Surrogate-model predictions

- 4H-SiC in P63mc, Be on Si's site next to interstitial vanadium (V, which isn't a vacancy): estimated hybrid DFT (HSE06) (remark: shallow levels aren't counted) charge-state transition level (1+/0) referenced to the VBM 1.4 eV
- HfO$_{2}$ in Pca2$_{1}$, pair made of Al replacing Hf and Cu at an interstitial site: surrogate hybrid DFT (HSE06) (remark: shallow levels aren't counted) charge-state transition level (2-/4-) referenced to the VBM 6.03 eV
- m-O$_{2}$Zr, pair made of C replacing O and Fe at an interstitial site: surrogate hybrid DFT (HSE06) (remark: shallow levels aren't counted) charge-state transition level (2+/0) referenced to the VBM 2.69 eV
- sapphire (Al$_{2}$O$_{3}$), pair made of Cu replacing Al and Fe at an interstitial site: ML-estimated hybrid DFT (HSE06) (remark: shallow levels aren't counted) charge-state transition level (1-/2-) referenced to the VBM 6.04 eV